Rough figures, taken from calculations and perturbed at random

formula  space group  case  theory  remark  result
Hf0.5Zr0.5O2 in hafnia's polar orthorhombic form, with Hf and Zr in alternate (001) planes  -  nearest-neighbor pair of substitutional Ta on the Hf sublattice and a Sr_Hf substitution  approximate HSE06  the host may rearrange around Sr_Hf–Ta_Hf(+1)  complex binding energy for total charge +1 0.34 eV
θ-Al2O3  -  Mg substituting for Al paired with a vacant O site  approximate HSE06  -  binding energy at E_F = mid-gap 1.27 eV
zinc-blende GaAs  F-43m  Cu on Ga's site next to interstitial Li  approximate HSE06  -  binding energy for Cu_Ga(-2) + Li_i(+1) → Cu_Ga–Li_i(-1) 0.83 eV
monoclinic HfO2  P21/c  substitutional S on the O sublattice paired with a Sc_Hf substitution  approximate HSE06  the host may rearrange around S_O–Sc_Hf(+7); S_O–Sc_Hf(+7) may not be converged; S_O(+8) may not be converged; a level of S_O–Sc_Hf may be missing  energy lowering upon pairing, S_O(+8) + Sc_Hf(-1) → S_O–Sc_Hf(+7) 2.18 eV